{"compound": "Y4S3", "space_group": "Cmmm, No. 65", "method": "ML-PBEsol", "room-temperature resistivity [μΩ·cm]": 43}
{"compound": "Sc(SH)S", "space_group": "P2_1/c, No. 14", "method": "ML-r2SCAN+rVV10", "bulk modulus B [GPa]": 41}
{"compound": "strontium nitride (Sr3N2)", "space_group": "R32, No. 155", "method": "ML-r2SCAN", "high-frequency dielectric constant": 7.0}
{"compound": "1L GaSe in contact with VTe2", "method": "ML-r2SCAN+rVV10", "unrelaxed work of adhesion [J m⁻²]": 0.3}
{"compound": "K6La2U6O25", "space_group": "P-1, No. 2", "method": "ML-HSE06", "high-frequency dielectric constant": 3.6}
{"compound": "Be4GeTe5", "space_group": "R3m, No. 160", "method": "ML-r2SCAN+rVV10", "enthalpy of formation [eV atom⁻¹]": -0.3}
{"compound": "monoclinic As2S3(010)/rhombohedral KHoS2(10-14) heterointerface", "method": "ML-r2SCAN+rVV10 with HSE06 band edges", "remark": "4f levels left out", "VBM of As2S3 relative to KHoS2 [eV]": -0.6}
{"compound": "Ir(111) on TaC(110) (rock salt structure)", "method": "ML-r2SCAN+rVV10", "remark": "this method failed a lab check", "work of separation [J m⁻²]": 5.1}
{"compound": "hafnium(IV) fluoride (HfF4)", "space_group": "P2_1/c, No. 14", "system": "V_F", "method": "ML-r2SCAN with HSE06 band edges", "remark": "further charges may be stable", "transition level ε(+1/0) measured from the VBM [eV]": 7.4}
{"compound": "1L InSe in contact with Ni(100)", "method": "ML-r2SCAN+rVV10 with HSE06 band edges", "remark": "this method failed a lab check", "φ_Bn [eV]": 0.6}
{"compound": "BiAsSe3", "space_group": "R3m, No. 160", "system": "for T = 300 K", "method": "ML-r2SCAN+rVV10", "isotopically pure lattice thermal conductivity [W/mK]": 1.1}
{"compound": "InAg3Ge2Sb2Se5S3", "space_group": "P-1, No. 2", "method": "ML-r2SCAN", "hole effective mass [mₑ]": 1.1}